Surrogate-model predictions for possibly hypothetical materials (not calculations)

ML-r2SCAN+rVV10 predicts that amorphous zirconium hafnium oxynitride (Hf/(Zr+Hf) = 0.2, N/(N+O) = 0.37) (remark: a learned potential made the glass) has a per-atom formation energy of -2.89 eV/atom.

ML-r2SCAN predicts that one magnesium and one zinc atom with their lattice sites swapped in ordered Mg0.25Zn0.75Se in #121 (charge: 0) has an energy cost of swapping two nearby atoms of -0.04 eV.

ML-r2SCAN+rVV10 gives Rb2C14Te3 in #148 a direction-averaged coefficient of linear thermal expansion (CLTE) at room temperature of 14.6 ppm/K.

ML-HSEsol gives Na2BeSnS4 in #82 a low-frequency dielectric constant of 7.9.

ML-HSE06 + SOC gives the In0.4375Al0.5625As0.375Sb0.625/AlSb0.75P0.25 heterojunction, coherently strained to (001)-oriented InP (remark: this method failed a lab check) a VBO (In0.4375Al0.5625As0.375Sb0.625 relative to AlP0.25Sb0.75) of 0.28 eV.

ML-r2SCAN predicts that the (151) surface of Li2Te·2H2O in Cmmm (from the bulk band edges) has an ionization potential (IP) of 4.99 eV.

ML-HSE06 + SOC predicts that the GaSb0.4375As0.5625/In0.1875Al0.6875Ga0.125As heterojunction, coherently strained to (001)-oriented InP (remark: this method failed a lab check) has a CBO (In0.1875Al0.6875Ga0.125As relative to GaAs0.5625Sb0.4375) of 0.34 eV.

ML-r2SCAN+rVV10 gives Pr3Ag3Sb4 in #220 an average electron effective mass of 0.29 m_0.

ML-r2SCAN with hybrid band edges predicts that the indium arsenide–a-HfO2 interface (remark: a learned potential made the glass; this method failed a lab check) has a CBO (HfO2 relative to InAs) of 3.40 eV.

ML-r2SCAN+rVV10 predicts that the (1 0 3) face of YNbPd2Se5 in #123 has a work function of 4.98 eV.

ML-HSE06 + SOC gives the GaP0.375As0.625/In0.375Ga0.625As0.25P0.75 heterojunction, coherently strained to (001)-oriented GaAs (remark: this method failed a lab check) a CBO (In0.375Ga0.625As0.25P0.75 relative to GaAs0.625P0.375) of -0.12 eV.

ML-r2SCAN+rVV10 predicts that Li2NpBr6 in #148 has an average electron effective mass of 16.1 m_0.